BaBiCu$_4$S$_4$ in P2$_1$/m; ML-HSE06 with spin-orbit coupling; estimated band gap: 0.0 eV
Na$_2$LiTaSe$_2$S$_2$ in C2; ML-HSE06; estimated band gap: 3.0 eV